According to ML-RPBE, a (111) slab of Pd$_{5}$PtSnGe$_{2}$ (space group Pm) has a RPBE ΔE$_{ads}$(*N) of 1.33 eV. At the ML-r2SCAN meta-GGA level, Al$_{3}$InTe$_{3}$O$_{3}$ (space group R32) (temperature: 300) shows an isotropic average of the lattice thermal conductivity tensor at room temperature without isotopic disorder (phonon Boltzmann equation, r2SCAN meta-GGA) of 4.4 W/(m·K). At the ML-r2SCAN+rVV10 level, Ti$_{0.39}$Hf$_{0.34}$Zn$_{0.27}$O$_{1.73}$ glass (remark: a learned potential made the glass) shows a material density of 6.52 g/cm3. At the ML-r2SCAN meta-GGA level, a (10$\bar{1}$0) slab of Mg$_{5}$Ta$_{2}$ (space group P6$_{3}$/mmc) shows a work function of 3.66 eV. At the ML-r2SCAN meta-GGA level, RbLiGd$_{2}$O$_{4}$ (space group Cmcm) shows a ΔH$_{f}$ of -2.98 eV atom⁻¹. At the ML-r2SCAN meta-GGA level, a (01$\bar{1}$8) slab of MgHf$_{2}$WC$_{4}$ (space group R3m) shows a work function of 4.07 eV. At the ML-r2SCAN meta-GGA level, SrRhCuNb$_{2}$ (space group I$\bar{4}$m2) shows a B$_{0}$ of 90 GPa. At the ML-r2SCAN with HSE06 band edges level, PdCu3 on GaAs(110) (remark: this method failed a lab check) shows a Φ$_{Bn}$ of 0.67 eV. According to ML-G0W0 with spin-orbit coupling, Cr8SiRu3S20 (space group C2/c) has an estimated VBM–CBM gap of 0.87 eV. According to ML-r2SCAN meta-GGA, YB$_{12}$ deposited on InGaAs$_{2}$(001) has an interfacial energy of 1.56 J/m^2. At the ML-r2SCAN+rVV10 level, C$_{26}$H$_{18}$I$_{2}$N$_{2}$Pd (space group P$\bar{1}$) shows a m$_{h}$* of 9.1 mₑ. According to ML-r2SCAN meta-GGA, Ni$_{2}$TcAl$_{3}$ (space group P6$_{3}$/mmc) has a B$_{0}$ of 180 GPa.